Estimates, from a fitted model

Table. ML-estimated melting point [kelvin].
Nb2Tl5S4I9 = 766
CaPt = 1833
GeB4S7 = 988
CrAgSe2S6 = 686
trichloramine = 192
tetragonal Tm26Rh8Sn9 (P4/mbm) = 1601
Ba2SnPbSe2S3 = 1223
RbCOAs = 678
Mg8GeO6 = 2208
CoAg(PS3)2 = 912
ErAl2In5 = 874
InBrO4 = 781
ZrPb3 = 1099
K8PbO6 = 1081
GaSiGe = 678
Mg2Fe = 1050
SeI4 = 382
rubidium calcium chloride = 1032
CaAu = 1319
arsenic(III) fluoride = 299
lutetium(III) bromide = 1227
Li2MgSnS4 = 1214
EuLiSi = 1257
K3ErI6 = 896